Machine-learning estimates, not calculations

| formula | theory | remark | separation work [J/m2] |
|---|---|---|---|
| α-MoGe₂(001) with a hexagonal WC(101̄0) overlayer | ML-r2SCAN+rVV10 | - | 3.8 |
| chalcopyrite CaGeN₂(100) with a rhombohedral NaNO₃(101̄4) overlayer | ML-r2SCAN+rVV10 | - | 0.77 |
| B2 TbMg(100) with a tetragonal TiAl(110) overlayer | ML-r2SCAN+rVV10 | - | 2.43 |
| P63/mmc Ti3Al(0001) on R-3c Al6Ge5(10-11) | ML-r2SCAN+rVV10 | this method failed a lab check: work of separation | 3.01 |
| L10 NbIr(110) with a hexagonal VB₂(101̄1) overlayer | ML-r2SCAN+rVV10 | - | 4.71 |
| cubic K₂Pt(110) with an orthorhombic Si₂N₂O(100) overlayer | ML-r2SCAN+rVV10 | - | 2.08 |
| perovskite NdRhO₃(001) with a cubic GaAs(110) overlayer | ML-r2SCAN+rVV10 | - | 1.69 |
| tetragonal TiSb₂(101) with a cubic Fe(110) overlayer | ML-r2SCAN+rVV10 | - | 3.15 |